Machine-learning estimates, not calculations

Na on Al's site next to Si on Al's site in theta-Al2O3 (C2/m) was studied in estimated HSE06, where its complex binding energy (> 0 is attractive) for Fermi energy at the conduction band edge equals 0.44 eV.

Within ML-HSE06, F on N's site next to a vacancy of N in BN (F-43m) is found to have a complex binding energy (> 0 is attractive) for Fermi energy at the conduction band edge of 1.44 eV.

Within surrogate HSE06, N at the Si position next to Sc at the Si position in 4H-SiC is found to have a complex binding energy (> 0 is attractive) for neutral defects of 2.58 eV.

As at the O position next to the H interstitial in α-quartz SiO2 (P3221) was studied in surrogate HSE06, where its complex binding energy (> 0 is attractive) for (As_O-H_i)^{2+} formed from As_O^{+} + H_i^{+} equals -0.28 eV.

Within ML-predicted HSE06, B at the Hf position next to the H interstitial in monoclinic HfO2 (P21/c) is found to have a complex binding energy (> 0 is attractive) for Fermi energy at mid-gap of 1.39 eV.

Within ML-HSE06, Ga at the Si position next to Lu at the Ge position in zinc-blende SiGe (F-43m) (atomically ordered alloy) is found to have a complex binding energy (> 0 is attractive) for (Ga_Si-Lu_Ge)^{+} formed from Ga_Si^{-} + Lu_Ge^{+} + h⁺ of 0.75 eV.

Be on In's site next to interstitial vanadium (V, which isn't a vacancy) in zinc-blende InP (F-43m) was studied in ML-HSE06, where its complex binding energy (> 0 is attractive) for Fermi energy at the conduction band edge equals 0.67 eV.

Within estimated HSE06, Sb on Sc's site next to a vacancy of O in cubic Sc2O3 (Ia-3) is found to have a complex binding energy (> 0 is attractive) for (Sb_Sc-V_O)^{+} formed from Sb_Sc^{0} + V_O^{+} of 0.97 eV.